These calculated values have been blurred a little, so none is exact.

[approximate DFT (r2SCAN)] The solute-vacancy binding energy (positive = attractive) for diffusion of the Ru_Ag-Vac_Ag complex in Ag is -0.08 eV.
The energy barrier for migration within the (0 0 1) plane that approximate DFT (r2SCAN) assigns to Si diffusing interstitially in bulk 2H-MoS2 (P6_3/mmc, q=+2) is 1.10 eV.
The entry for a complex of P replacing Si and P replacing Si in zircon (ZrSiO4) records the approximate hybrid DFT (HSE06) metastable ε(-2/-3) − Ev as about 6.26 eV.
The predicted diffusion activation energy Q for In migration by the vacancy mechanism in Ti (P63/mmc, hcp, on Ti's site, paired with a vacancy of Ti), using approximate DFT (r2SCAN), is about 3.3 eV.
For the Ir Σ11(332) GB with Cl substituted at both its most open and its most compressed site, we find the approximate DFT (r2SCAN) per-defect segregation energy to be about -2.84 eV.
The short answer is that the approximate hybrid DFT (HSE06) pairing energy for neutral defects (energy released on pairing) for Mg on Ga's site next to Mn on Ga's site in wurtzite GaN (P63mc) is 1.2 eV.
Result for Si on Hf's site next to W on Hf's site in HfZrO4 (Pc, an ordered alloy) (remark: some electrons of Si_Hf–W_Hf(-3) may be the host's own), approximate hybrid DFT (HSE06) level, metastable Ec − ε(-3/-4): 0.19 eV.
Modelling a complex of O replacing As and O replacing As in GaAs (remark: the host may rearrange around O_As–O_As(0)) with approximate hybrid DFT (HSE06), one finds that the pairing energy for neutral defects (energy released on pairing) is about 1.52 eV.
As for TaSi2(10-11) (P6_422) on top of Ta5Si3(110) (I4/mcm), the work of separation (WoS) with approximate r²SCAN+rVV10 comes out at about 3.99 J m⁻².
Checked the approximate r²SCAN+rVV10 with HSE06 band edges conduction band offset ΔEc (positive if lower in Bi2GeTe4) for P63/m Sr3GaN3(0001) on R-3m Bi2GeTe4(0001) and got 1.3 eV.
Within approximate r²SCAN+rVV10 with HSE06 band edges, the valence band offset ΔEv (positive if lower in HfSSe) for a HfSSe/arsenene van der Waals heterostructure (remark: this method failed a lab check: barrier for holes) comes to 0.57 eV.
If you need the partitioning energy (bulk Al0.5Ga0.5As minus bulk GaAs) for interfacial Ge occupying Al or Ga lattice sites in the Al0.5Ga0.5As/GaAs(001) heterostructure (1.56×10¹⁴ atoms/cm²), approximate hybrid DFT (HSE06) gives 0.00 eV.
Property: valence band offset ΔEv (positive if lower in CdS0.5Se0.5); system: the HgMgSe (Hg content 12.5%)/CdSSe (Se content 50%) heterojunction on a (001) Hg0.125Mg0.875Se substrate; approximate HSE06 + SOC value: about -0.3 eV.
Method: approximate DFT (r2SCAN); property: solute segregation energy at the strongest trapping site; structure: Sn in Ta at 400 K; value: -0.54 eV.
If you need the electron SBH shift for the Sb_Si defect with 1 Ti and 4 Si in its coordination shell at site 2 in plane 1 of the Si/a-Ti0.50Si0.50 junction (wide sample 9), approximate HSE06 (Ansatz, unrelaxed, spin orbit: False) gives -0.16 eV.
Estimated diffusion activation energy Q for Cu migration by the vacancy mechanism in Al (Fm-3m, fcc, on Al's site, paired with a vacancy of Al) (approximate DFT (r2SCAN)): 1.31 eV.
Approximate r²SCAN (Ansatz, on a learned potential's structure, mesh ang: 24) predicts the per-defect segregation energy for Ir Σ27(115) GB (form 2) + H_Ir (tight site) to be -0.93 eV.
